Surrogate-model predictions

Crystal, Space group, System, Functional, Remark, Result
beta-Si₃N₄, -, beryllium–aluminum defect pair (Be_Si–Al_Si), estimated HSE06, shallow levels aren't counted, (0/-1) charge transition level above the VBM 0.58 eV
HfO2, Pca21, Si on Hf's site next to interstitial N, surrogate HSE06, -, E_b (positive means attraction) for neutral defects 1.19 eV
AlN, -, tin–molybdenum defect pair (Sn_Al–Mo_Al), estimated HSE06, shallow levels aren't counted, (0/-1) charge transition level above the VBM 4.31 eV
3C-SiC, -, hydrogen–cadmium defect pair (Hᵢ–Cd_Si), ML-predicted HSE06, -, E_b (positive means attraction) for Cd_Si⁻¹ + Hᵢ⁺¹ ⇌ (Cd_Si–Hᵢ)⁰ 1.62 eV
ZnO, -, tin–sulfur defect pair (Sn_Zn–S_O), ML-predicted HSE06, -, E_b (positive means attraction) for S_O⁰ + Sn_Zn⁺¹ + e⁻ ⇌ (S_O–Sn_Zn)⁰ -0.01 eV
InP, -, "nickel interstitial migration, 1+ charge state", ML-r2SCAN, -, migration barrier 0.45 eV
AlAs, -, "arsenic-vacancy-assisted migration of arsenic-site carbon, 2+ charge state", ML-predicted r2SCAN, -, migration barrier 2.37 eV
GaN, -, silicon–niobium defect pair (Si_N–Nb_Ga), surrogate HSE06, -, E_b (positive means attraction) for Nb_Ga⁺¹ + Si_N⁻¹ ⇌ (Nb_Ga–Si_N)⁰ 1.03 eV
cubic Sc₂O₃, -, fluorine–carbon defect pair (F_O–C_O), ML-HSE06, -, E_b (positive means attraction) for neutral defects 2.46 eV
diamond (C), -, hydrogen–yttrium defect pair (Hᵢ–Y_C), ML-predicted HSE06, -, E_b (positive means attraction) for Y_C⁰ + Hᵢ⁺¹ ⇌ (Y_C–Hᵢ)⁺¹ 2.91 eV
ordered Hf₀.₅Zr₀.₅O₂, No. 7, "vacancy–scandium defect pair (v_Zr–Sc_Hf), compositionally ordered alloy", ML-estimated HSE06, shallow levels aren't counted, (0/-1) charge transition level above the VBM 1.11 eV
ZnSe, -, "lanthanum interstitial migration, 3+ charge state", ML-r2SCAN, -, migration barrier 1.33 eV
α-CaF₂, -, carbon–arsenic defect pair (Cᵢ–As_F), ML-estimated HSE06, -, E_b (positive means attraction) for As_F⁺¹ + Cᵢ⁺² ⇌ (As_F–Cᵢ)⁺³ 1.97 eV
zircon-type HfSiO₄, -, nitrogen–iron defect pair (N_O–Fe_Hf), ML-HSE06, -, E_b (positive means attraction) for Fermi energy at the valence band edge 0.36 eV
molybdenite (MoS₂), No. 194, tungsten–hafnium defect pair (W_Mo–Hf_Mo), ML-predicted HSE06, shallow levels aren't counted, (0/-1) charge transition level above the VBM 0.15 eV
InGaZnO₄, No. 10, "scandium–barium defect pair (Sc_Ga–Ba_In), compositionally ordered alloy", estimated HSE06, -, E_b (positive means attraction) for Ba_In⁻¹ + Sc_Ga⁰ ⇌ (Ba_In–Sc_Ga)⁻¹ 0.03 eV
anatase TiO2, I41/amd, Cu on Ti's site next to Fe on Ti's site, ML-HSE06, shallow levels aren't counted, (-2/-3) charge transition level above the VBM 1.92 eV
MgO, -, iron–sulfur defect pair (Feᵢ–S_O), ML-predicted HSE06, -, E_b (positive means attraction) for neutral defects 0.3 eV
h-BN, -, fluorine–beryllium defect pair (Fᵢ–Be_B), ML-predicted HSE06, -, E_b (positive means attraction) for Fermi energy at the conduction band edge -0.56 eV
Si, -, tin–niobium defect pair (Sn_Si–Nb_Si), estimated HSE06, shallow levels aren't counted, (+1/0) charge transition level above the VBM 1.04 eV
alpha-Al2O3, R-3c, Al on O's site next to Sb on Al's site, estimated HSE06, shallow levels aren't counted, (-2/-3) charge transition level above the VBM 7.32 eV
rutile SnO₂, -, "gallium interstitial migration, 1+ charge state", surrogate r2SCAN, -, migration barrier 0.53 eV
BeO, P63mc, "P migration by the interstitial mechanism, wurtzite, charge +3", ML-estimated r2SCAN, -, migration barrier 2.22 eV
monoclinic ZrO₂, -, "oxygen-vacancy-assisted migration of oxygen-site selenium, neutral charge state", surrogate r2SCAN, -, migration barrier 2.79 eV